Approximate values from a learned model (not simulated directly):

ML-r²SCAN+rVV10 shifted to the HSE06 gap run on monoclinic Cs₆AlAs₃ in P2₁/m finished: index of refraction at 589 nm = 3.2
ML-r²SCAN shifted to the HSE06 gap run on CdInAlSe4 in I-4 finished: index of refraction at 589 nm = 2.7
ML-r²SCAN+U+rVV10 shifted to the HSE06 gap run on tetragonal Cs₂RbMn₂Br₇ in I4/mmm finished: index of refraction at 589 nm = 1.8
ML-r²SCAN+rVV10 shifted to the HSE06 gap run on triclinic C₄H₆F₄Li₂N₂O₁₁Se₄ in P1̄ finished: index of refraction at 589 nm = 1.7
ML-r²SCAN+rVV10 shifted to the HSE06 gap run on triclinic C₁₂H₁₆O₃ in P1̄ finished: index of refraction at 589 nm = 1.7
ML-r²SCAN+rVV10 shifted to the HSE06 gap run on Rb5SiBi3 in P21/c finished: index of refraction at 589 nm = 3.2
ML-r²SCAN shifted to the HSE06 gap run on monoclinic K₂Nb₃SbO₁₁ in C2/c finished: index of refraction at 589 nm = 2.1
ML-r²SCAN shifted to the HSE06 gap+SOC run on monoclinic Sn₂SiS₄ in P2₁/m finished: index of refraction at 589 nm = 3.2
ML-r²SCAN+U shifted to the HSE06 gap run on trigonal CoTiTeO₆ in P3̄1c finished: index of refraction at 589 nm = 2.2
ML-r²SCAN+rVV10 shifted to the HSE06 gap run on orthorhombic Sr₃MgBr₈ in C222 finished: index of refraction at 589 nm = 1.8
ML-r²SCAN shifted to the HSE06 gap run on Bi2Cu2O2SeS in P4mm finished: index of refraction at 589 nm = 3.8
ML-r²SCAN+U shifted to the HSE06 gap run on CaIn2O4 in Fd-3m finished: index of refraction at 589 nm = 1.9
ML-r²SCAN+U shifted to the HSE06 gap run on Ca2InSbO6 in P21/m finished: index of refraction at 589 nm = 2.0
ML-r²SCAN+rVV10 shifted to the HSE06 gap run on triclinic C₁₇H₁₃FN₂OS in P1̄ finished: index of refraction at 589 nm = 1.9
ML-r²SCAN shifted to the HSE06 gap run on cubic RaSiF₆ in F4̄3m finished: index of refraction at 589 nm = 1.4
ML-r²SCAN shifted to the HSE06 gap run on InB2PdO2F7 in P-1 finished: index of refraction at 589 nm = 1.6
ML-r²SCAN+U shifted to the HSE06 gap run on Cr4O5F2 in P-1 finished: index of refraction at 589 nm = 2.1
ML-r²SCAN shifted to the HSE06 gap run on rhombohedral Li₃PtFe₃O₈ in R3̄m finished: index of refraction at 589 nm = 2.3
ML-r²SCAN+U shifted to the HSE06 gap run on triclinic Ca₃Ge₃O₈ in P1̄ finished: index of refraction at 589 nm = 2.0
ML-r²SCAN shifted to the HSE06 gap run on monoclinic Sr₂Ca₅Mg₃Ge₅ in Cm finished: index of refraction at 589 nm = 4.8
ML-r²SCAN shifted to the HSE06 gap run on monoclinic Li₂CO₃ in C2/c finished: index of refraction at 589 nm = 1.6
ML-r²SCAN+rVV10 shifted to the HSE06 gap run on triclinic C₁₁H₁₅V₅O₂ in P1̄ finished: index of refraction at 589 nm = 2.4
ML-r²SCAN shifted to the HSE06 gap run on Ba4Zn3F14 in P-62m finished: index of refraction at 589 nm = 1.5
ML-r²SCAN shifted to the HSE06 gap run on triclinic YAl₂MoO₇ in P1̄ finished: index of refraction at 589 nm = 2.2